Surrogate-model predictions

At the estimated HSE06 level, O on the As site next to Ti at a Ga site in zinc-blende GaAs (F-43m) shows a binding energy (positive if they attract) (O_As(+1) + Ti_Ga(+1) → O_As–Ti_Ga(+2)) of 0.04 eV.

According to surrogate HSE06, one W atom in place of a host Hf atom and Ti substituting for Hf on neighbouring sites in monoclinic HfO2 has a binding energy for E_F pinned at the host's own trapped hole's level of 0.02 eV.

According to ML-predicted HSE06, silver substituting for carbon paired with a Si_C substitution in 4H-SiC has a charge-conserving binding energy for Ag_C(0) + Si_C(0) → Ag_C–Si_C(0) of 0.7 eV.

At the surrogate HSE06 level, a single O interstitial next to Cu at a site normally held by Y in cubic Y2O3 shows a pair binding energy for a Fermi level at the conduction band's bottom of -0.92 eV.

At the ML-predicted HSE06 level, a complex of Mg substituting for Ga and a Ga atom at an interstitial site in monoclinic Ga2O3 shows a binding energy for E_F pinned at the host's own trapped hole's level of 1.3 eV.

At the estimated HSE06 level, a complex of a Ni atom at an interstitial site and an extra, interstitial O atom in zinc-blende SiGe (F-43m) (an ordered alloy) shows a binding energy (positive if they attract) (Ni_i(+1) + O_i(0) → Ni_i–O_i(+1)) of 0.31 eV.

At the ML-HSE06 level, C on N's site next to C on Si's site in beta-Si3N4 (P63/m) shows a binding energy (positive if they attract) (C_N(+1) + C_Si(+1) → C_N–C_Si(+2)) of 2.22 eV.

According to estimated HSE06, a complex of the Mo-on-Al substitution and B substituting for Al at nearest-neighbour separation in wurtzite AlN (P63mc) has a binding energy when E_F lies at the conduction band's bottom of 0.6 eV.

According to ML-estimated HSE06, the C-on-Hf substitution paired with one Ti atom in place of a host Hf atom at nearest-neighbour distance in HfZrO4 (Pc) (an ordered alloy) has a binding energy (positive if they attract) (C_Hf(+3) + Ti_Hf(0) → C_Hf–Ti_Hf(+3)) of 0.61 eV.

According to surrogate HSE06, the Nb_Ga-V_N complex in wurtzite GaN has a binding energy of the pair in charge state +1 of 1.1 eV.

According to ML-estimated HSE06, the C_O-V_O pair in alpha-SnO has a binding energy of the +4 complex of 1.01 eV.

According to surrogate HSE06, the Ga_P-V_P complex in zinc-blende InP has a reaction energy gain for Ga_P(+1) + v_P(+1) → Ga_P–v_P(+2) of 0.53 eV.

At the surrogate HSE06 level, substitutional Na on the Si site paired with Zr substituting for Si at nearest-neighbour distance in α-quartz SiO2 (P3221) shows a charge-conserving binding energy for Na_Si(-3) + Zr_Si(0) → Na_Si–Zr_Si(-3) of 0.25 eV.

According to ML-estimated HSE06, the In_Zn-Co_i complex in wurtzite ZnO has a defect-pair binding energy for In_Zn(+1) + Co_i(+1) → In_Zn–Co_i(+2) of -0.61 eV.

At the estimated HSE06 level, a complex of interstitial Co and Te at a site normally held by Ge at nearest-neighbour separation in germanium shows a binding energy for E_F pinned at mid-gap of -0.67 eV.

According to ML-predicted HSE06, Cl at a site normally held by O directly beside an extra F atom between lattice sites in hexagonal La2O3 has a binding energy for Cl_O(-1) + F_i(-1) → Cl_O–F_i(-2) of 0.46 eV.

At the estimated HSE06 level, the B_Sn-Si_O pair in rutile SnO2 shows a binding energy (positive if they attract) (Fermi level at mid-gap) of 4.45 eV.

At the estimated HSE06 level, a complex of a C_W substitution and a Se vacancy in 2H-WSe2 shows a fixed-charge binding energy (q = -1) of 0.92 eV.

According to ML-HSE06, an antimony atom occupying a gallium site beside lanthanum replacing a gallium atom in zinc-blende GaSb (F-43m) has an energy released by the reaction La_Ga(0) + Sb_Ga(+2) → La_Ga–Sb_Ga(+2) of 0.04 eV.

At the ML-HSE06 level, the nearest-neighbour pair of Ge substituting for Zr and the Na interstitial in monoclinic ZrO2 shows a neutral complex dissociation energy of 1.82 eV.

At the estimated HSE06 level, a nearest-neighbor pair of a Co_i interstitial and substitutional N on the O sublattice in θ-Al2O3 shows a complex binding energy for total charge +2 of 0.55 eV.

At the estimated HSE06 level, an extra F atom between lattice sites adjacent to Sc substituting for Zn in zinc-blende ZnS shows a stabilization energy of the pair in Sc_Zn(+1) + F_i(-1) → Sc_Zn–F_i(0) of 0.88 eV.

According to ML-estimated HSE06, the Y_Be-Na_i pair in wurtzite BeO has a binding energy of the 0 complex of 2.34 eV.

According to ML-estimated HSE06, In on Mg's site next to Sc on Mg's site in rock-salt MgO has a fixed-charge binding energy for In_Mg(0) + Sc_Mg(0) + e⁻ → In_Mg–Sc_Mg(-1) of 0.55 eV.